Compound; Space group; Functional; Result
SbO(PO4); Fddd, No. 70; ML-r²SCAN; sub-bandgap reflectance 0.074
LiBe2GaSe4; Pmn21, No. 31; ML-r2SCAN+rVV10 shifted to the HSE06 gap; predicted offset of the absorption onset above the band gap 0.328 eV